Estimated by a model fitted to DFT

{"compound": "MgB₂(10-10)/Ag₂SiO₃(001)", "method": "ML-r2SCAN+rVV10", "remark": "this method failed a lab check: work of separation", "interface separation energy [J/m²]": 2.57}
{"compound": "P63/mmc Ti(10-11) on P63/mmc MnSb(10-11)", "method": "ML-r2SCAN+rVV10", "interface separation energy [J/m²]": 3.54}
{"compound": "PrPt₂(110)/YIr₂(110)", "method": "ML-r2SCAN+rVV10", "interface separation energy [J/m²]": 4.53}
{"compound": "YbHg(110)/AlF₃(01-12)", "method": "ML-r2SCAN+rVV10", "remark": "this method failed a lab check: work of separation", "interface separation energy [J/m²]": 1.15}
{"compound": "Hf₃Ge(100)/LuS(100)", "method": "ML-r2SCAN+rVV10", "interface separation energy [J/m²]": 2.4}
{"compound": "F-43m YPtSb(110) on Cmc21 SrBi2Ta2O9(100)", "method": "ML-r2SCAN+rVV10", "interface separation energy [J/m²]": 1.51}
{"compound": "Ag₃Sn(001)/Zr₅Te₄(110)", "method": "ML-r2SCAN+rVV10", "interface separation energy [J/m²]": 1.05}
{"compound": "Ti₂InN(0001)/NbPd₃(112)", "method": "ML-r2SCAN+rVV10", "interface separation energy [J/m²]": 4.7}
{"compound": "TaN(11-20) (P-62m)/MgSe₂(100)", "method": "ML-r2SCAN+rVV10", "remark": "this method failed a lab check: work of separation", "interface separation energy [J/m²]": 0.89}
{"compound": "Pd(100)/Al(111)", "method": "ML-r2SCAN+rVV10", "interface separation energy [J/m²]": 4.75}
{"compound": "R-3m Ti8C5(01-15) on P63mc AlN(10-10)", "method": "ML-r2SCAN+rVV10", "remark": "this method failed a lab check: work of separation", "interface separation energy [J/m²]": 3.07}
{"compound": "PtSb(10-10)/V₃S(110)", "method": "ML-r2SCAN+rVV10", "interface separation energy [J/m²]": 1.87}